Estimated by a model fitted to DFT

monoclinic HfO2, defect pair of a substitutional Ca impurity at the Hf site and a substitutional Na impurity at the Hf site
functional: ML-estimated HSE06
remark: shallow levels aren't counted
(-1/-3) defect level above the top of the valence band: 1.55 eV

zinc blende Si0.5Ge0.5, defect pair of a substitutional C impurity at the Si site and a substitutional Li impurity at the Ge site, compositionally ordered alloy
functional: ML-estimated HSE06
binding energy of the complex (positive means attraction) for neutral pair from neutral constituents: 0.73 eV

wurtzite BeO (P63mc), Ge on Be's site next to Sb on Be's site
functional: ML-estimated HSE06
binding energy of the complex (positive means attraction) for E_F at the VBM: -3.86 eV

bixbyite In2O3 (Ia-3), La on In's site next to P on In's site
functional: estimated HSE06
remark: shallow levels aren't counted
(+2/0) defect level above the top of the valence band: 2.53 eV

SiC (P63mc), Zn migration by the vacancy mechanism, 4H, on Si's site, paired with a vacancy of Si, charge -4
functional: ML-HSE06
migration barrier: 3.46 eV

zircon-type ZrSiO4, Se hopping between interstitial positions, q=0
functional: ML-predicted r²SCAN
migration barrier: 0.28 eV

CuAu-type In0.5Ga0.5As, defect pair of a substitutional Fe impurity at the Ga site and a substitutional K impurity at the In site, compositionally ordered alloy
functional: ML-estimated HSE06
binding energy of the complex (positive means attraction) for Fe(Ga)⁰ + K(In)⁻¹ ⇌ (Fe(Ga)–K(In))⁻¹: 0.23 eV

cuprite Cu2O, As hopping between interstitial positions, q=+1
functional: ML-estimated r²SCAN
migration barrier: 0.58 eV

A-La2O3, defect pair of a substitutional Li impurity at the La site and Mn at an interstitial site
functional: ML-HSE06
remark: shallow levels aren't counted
(-1/-2) defect level above the top of the valence band: 4.02 eV

diamond-cubic Si, Bi hopping between interstitial positions, q=+1
functional: ML-estimated r²SCAN
migration barrier: 1.24 eV

ZnTe (F-43m), Sn migration by the vacancy mechanism, zinc-blende, on Zn's site, paired with a vacancy of Zn, charge -2
functional: estimated HSE06
migration barrier: 1.53 eV

α-Al2O3, defect pair of a substitutional Ga impurity at the Al site and a substitutional Na impurity at the Al site
functional: ML-HSE06
binding energy of the complex (positive means attraction) for Ga(Al)⁰ + Na(Al)⁻² ⇌ (Ga(Al)–Na(Al))⁻²: 0.04 eV

HfZrO4 (Pc), Ca on Hf's site next to Ca on Zr's site, an ordered alloy
functional: ML-estimated HSE06
binding energy of the complex (positive means attraction) for neutral pair from neutral constituents: 0.86 eV

2H-WSe2, defect pair of a substitutional S impurity at the Se site and H at an interstitial site
functional: estimated HSE06
binding energy of the complex (positive means attraction) for S(Se)⁰ + H(i)⁺¹ ⇌ (S(Se)–H(i))⁺¹: 0.23 eV

zircon-type HfSiO4, C hopping between interstitial positions, q=+2
functional: estimated HSE06
migration barrier: 1.79 eV

rutile TiO2, W hopping between interstitial positions, q=+2
functional: ML-r²SCAN
migration barrier: 1.93 eV

β-Ga2O3, defect pair of a Ga vacancy defect and vanadium at an interstitial site
functional: ML-predicted HSE06
remark: shallow levels aren't counted
(+1/0) defect level above the top of the valence band: 2.21 eV

wurtzite ZnO (P63mc), defect pair of a substitutional Fe impurity at the Zn site and a substitutional Sn impurity at the Zn site
functional: surrogate HSE06
binding energy of the complex (positive means attraction) for E_F at the CBM: 0.17 eV

2H-MoS2 (P63/mmc), defect pair of a substitutional Al impurity at the Mo site and a substitutional Al impurity at the Mo site
functional: ML-predicted HSE06
remark: shallow levels aren't counted
(-2/-3) defect level above the top of the valence band: 0.84 eV

zinc blende GaSb, Ge hopping between interstitial positions, q=+2
functional: ML-estimated r²SCAN
migration barrier: 1.07 eV

alpha-quartz GeO2, defect pair of a substitutional C impurity at the O site and a substitutional In impurity at the Ge site
functional: ML-HSE06
binding energy of the complex (positive means attraction) for C(O)⁺¹ + In(Ge)⁻¹ ⇌ (C(O)–In(Ge))⁰: 1.8 eV

rock salt MgO, defect pair of a substitutional Ag impurity at the Mg site and a substitutional Lu impurity at the Mg site
functional: estimated HSE06
binding energy of the complex (positive means attraction) for Ag(Mg)⁻¹ + Lu(Mg)⁺¹ ⇌ (Ag(Mg)–Lu(Mg))⁰: 0.53 eV

zinc blende InP (F-43m), defect pair of a substitutional K impurity at the In site and F at an interstitial site
functional: ML-estimated HSE06
binding energy of the complex (positive means attraction) for neutral pair from neutral constituents: 1.07 eV

m-ZrO2, defect pair of a substitutional Ca impurity at the Zr site and a substitutional Te impurity at the O site
functional: surrogate HSE06
remark: shallow levels aren't counted
(+6/+4) defect level below the bottom of the conduction band: 4.87 eV

BN (F-43m), Ga on B's site next to interstitial Li
functional: ML-predicted HSE06
binding energy of the complex (positive means attraction) for neutral pair from neutral constituents: 1.31 eV

zinc-blende ZnSe (F-43m), Ta on Zn's site next to interstitial Cr
functional: ML-HSE06
remark: shallow levels aren't counted
(+1/0) defect level above the top of the valence band: 2.01 eV

rhombohedral AlLaO3, defect pair of a substitutional Se impurity at the O site and Ni at an interstitial site
functional: surrogate HSE06
binding energy of the complex (positive means attraction) for neutral pair from neutral constituents: 0.45 eV

zinc blende AlAs, Ta hopping between interstitial positions, q=+4
functional: ML-estimated HSE06
migration barrier: 2.02 eV

GaN (P63mc), P migration by the vacancy mechanism, wurtzite, on Ga's site, paired with a vacancy of Ga, charge -3
functional: ML-HSE06
migration barrier: 3.14 eV

zinc blende ZnS, defect pair of a substitutional Ag impurity at the Zn site and a substitutional F impurity at the S site
functional: ML-HSE06
remark: shallow levels aren't counted
(+1/0) defect level above the top of the valence band: 0.18 eV

zinc blende GaAs, defect pair of a substitutional N impurity at the As site and a substitutional P impurity at the Ga site
functional: ML-predicted HSE06
binding energy of the complex (positive means attraction) for E_F at the CBM: 0.82 eV

cubic C (Fd-3m), defect pair of Co at an interstitial site and H at an interstitial site
functional: surrogate HSE06
binding energy of the complex (positive means attraction) for Co(i)⁺¹ + H(i)⁺¹ ⇌ (Co(i)–H(i))⁺²: -0.73 eV